Estimates, from a fitted model

Columns: ML-estimated bandgap [eV]; ML-estimated atomic volume Ω [Å³ per atom]
FeHSO5 (P21/c, monoclinic) 2.6 10.8
Mo0.82W0.18S0.25Se1.75 1.6 19.9
Ga2SnS4 2.5 23
Ni0.03TaIn0.97O4 4.7 11.9
Tb2Ru2O7 (P-1, triclinic) 0.60 12.0
Sn0.15Te0.29Pb0.85S0.71 0.41 28
Cs2TeS2 1.9 37
AlNO4 4.9 13.4
CuSb0.75Bi0.25Se2 0.9 24
Gd0.9Sc1.1Se3 1.2 24
La7In2GaS15 2.5 24
Li1.94Ag0.06NiSn3S8 1.2 20
YS1.05O0.35H0.2 3.0 19.1
Sr2HgS3 2.6 26
Eu2S3 1.7 22
Tb2Eu3Ti2SnO8 0.67 15.0
Mg3Zn4InAgS9 3.0 21
MgAs2S6 2.4 23
CaReH9 3.8 9.1
CaV0.02Ti0.98O3 3.2 11.2
BiSeCl (Pnma, orthorhombic) 1.6 27
CdSb1.96Ta0.04O6 3.3 12.5
VH6O4N 3.7 9.0
RbIn(SnSe3)2 1.8 31
CuIr1.06Cr0.94S4 0.65 17.1
Sb1.92V0.08S3 1.5 24
HgCl2O4 3.5 16.9
EuOF 3.6 13.8
Ba2EuHfCl8N 2.5 26
BaLiB3O6 6.2 11.3
Cs2AgBiI4.22Br1.78 2.0 41
GaAs0.95N0.05 1.2 22